Learned estimates of DFT results for possibly hypothetical materials (not calculations).

Task: estimate the ML-DFT (r2SCAN) result for amorphous Co40B21Ni39 (remark: a learned potential made the glass).
Answer: formation energy per atom 0.01 eV per atom

Q: What does ML-r²SCAN+rVV10 give for Bi₂Te₃ monolayer on a Sb(011̄2) electrode?
A: The unrelaxed interfacial cleavage energy is 0.34 J m⁻².

Q: What does ML-HSE06+SOC give for Al0.125Ga0.875As0.375Sb0.625/ZnSe on Ge(110) (remark: this method failed a lab check)?
A: The valence-band edge of Al₀.₁₂₅Ga₀.₈₇₅As₀.₃₇₅Sb₀.₆₂₅ above that of ZnSe is 1.76 eV.

Q: What does an ML model of a dielectric-dependent hybrid+SOC give for SrSn0.25Ti0.75O3/YScO3 on KTaO3(001) (remark: this method failed a lab check)?
A: The valence-band edge of SrSn₀.₂₅Ti₀.₇₅O₃ above that of YScO₃ is 0.04 eV.

Q: What does ML-HSE06+SOC give for In0.5Al0.0625Ga0.4375As/GaP on GaAs(110) (remark: this method failed a lab check)?
A: The valence-band edge of In₀.₅Al₀.₀₆₂₅Ga₀.₄₃₇₅As above that of GaP is 0.54 eV.

Task: estimate the ML model of the study of a defect (r²SCAN, against HSE06's band edges) result for a H interstitial defect (Hᵢ) in CaBi₂O₆ (space group P3̄1m) (remark: further charges may be stable).
Answer: energy of formation of the defect with the Fermi energy at the gap centre, in the growth limit that favours it -0.42 eV

Q: What does ML-RPBE give for the (112̄1) surface of ScIrGe (space group P6̄2m)?
A: The E_ads(H) from RPBE is -0.83 eV.

Q: What does ML-r²SCAN with HSE06 band edges give for the Ti₃Pt/BAs(001) interface (remark: this method failed a lab check)?
A: The electron injection barrier is 0.98 eV.